Compound, Symmetry, Theory, Remark, Result
SrCu3O4, Pm-3n, ML-DFT-r2SCAN, -, effective hole mass 1.55 mₑ
"ZnTe/AlAs, pseudomorphic on GaSb(110)", -, ML-HSE06 + spin-orbit coupling, this method failed a lab check, Ec(second layer) - Ec(first layer) -0.73 eV
Cd(0001)–1L-GeS interface, -, ML-r2SCAN+rVV10, -, unrelaxed work of separation W_sep 0.50 J m⁻²
Ca3ZnSe2S2, I-4m2, ML-DFT-r2SCAN, -, G 15.1 GPa